Estimates, from a fitted model

# ML-estimated bulk modulus B [GPa]
ZnCuP0.47As0.53 (Pnma) is 80
Si7Ru3 (Im-3m) is 200
Co(ClO3)2 is 23
SrCo2Si2O8 is 80
LaNiN3 is 140
Cs4NiBr6 (R-3c) is 13
Tl4V4NiO13 is 48
AgTe4Ni is 50
Mn2V0.85Nb0.15F9 is 32
Y(Co2Ge)2 is 150
zircon-type ErAsO4 is 140
Bi0.92As0.08 is 35
Lu2Ru2O7 is 210
Li0.95K0.05HC2O2 is 26
Al4Cr2O9 is 220
lanthanum(II) fluoride (LaF2) is 80
EuMgGe is 46
As0.3Bi0.7S2 is 33
NdMnAsO0.98F0.02 is 74
Ti3Ga4Pt4 is 170
PtBBe is 220
TbGaS3 is 68
Eu0.9La0.1Pd3B0.48 is 130
Sb3Ru is 100
DyAgTe11Ge3Cu6 is 46
Sb2Pb5WO13 is 63
LaNi4Ir12 (Im-3) is 260
Eu0.94La0.06 is 12
Ti0.35V0.65 is 140
Sn(Ga3Te4)2 is 31
Ru3Al2O is 230
Zn4Pt2O7(OH)2 is 130